# Learned estimates of DFT results for materials that may not exist

hexagonal Ge (P63/mmc), hydrogen in an interstitial position (H_i), in the growth that favours it most; ML-r2SCAN with HSE06 band edges (remark: further charges may be stable); formation energy with the Fermi level at midgap 2.12 eV
Ba4SeTe3 (P-43m), Se on Ba's site; ML-r2SCAN with HSE06 band edges (remark: further charges may be stable); acceptor level (0/-) above E_v 1.56 eV
NiAs on ZnS(110); ML-r2SCAN; interfacial energy 1.14 J/m²
monoclinic Ag2CoO5 (C2/c); ML-r2SCAN; shear modulus 42.2 GPa